Approximate values from a learned model for materials that may not exist.

With ML-r²SCAN+rVV10 with HSE06 band edges, we obtain for 1L-GaS on a ZrC(100) electrode (remark: this method failed a lab check) an n-type SBH of 0.35 eV.
With ML-DFT (r2SCAN), we obtain for LiAs [P63/mmc] an electron-phonon resistivity at 300 K of 47 μΩ·cm.
With ML-DFT (r2SCAN), we obtain for HfTa27Ru2N34 [R32, no. 155] a plasma energy ħω_p of 2.48 eV.
With ML-r²SCAN+D3, we obtain for non-crystalline S0.6Sb0.24Ge0.16 (remark: a learned potential made the glass) a formation energy of -0.22 eV per atom.
With ML-r²SCAN+rVV10, we obtain for monolayer GaSe on Cd(10-10) an unrelaxed W_sep of 0.30 J m-2.
Calculations on the interface of GaSb with Al0.9375In0.0625Sb (substrate: InAs0.25P0.75(001)) with ML-HSE06 + spin-orbit coupling (remark: this method failed a lab check) yield an E_v(GaSb) - E_v(In0.0625Al0.9375Sb) of 0.40 eV.
Calculations on PdCu3 on a CdTe(110) substrate with ML-r²SCAN with HSE06 band edges (remark: this method failed a lab check) yield an n-type SBH of 0.18 eV.
Calculations on RuW on a-Al2O3, interfacial oxygen 7 nm⁻² with ML-DFT (r2SCAN) (remark: a learned potential made the glass) yield a rigid work of separation of 1.82 J m-2.
Calculations on Hf5FeAs3 [Pnma] with ML-DFT (r2SCAN) yield a predicted band gap of 0.00 eV.
With ML-DFT (r2SCAN), we obtain for K7ZnP3SClO16 [P2_1/c, no. 14] (remark: without LO-TO splitting) a highest Γ-point phonon frequency of 1240 1/cm.
With ML-hybrid DFT (HSE06), we obtain for BaLa2CdAg2S6 [Pnma, no. 62] a predicted band gap of 2.48 eV.
Calculations on molybdenum containing dissolved nitrogen at 550 kelvin with ML-DFT (r2SCAN) yield a segregation free energy at grain boundaries (ΔF_seg) of -2.17 eV.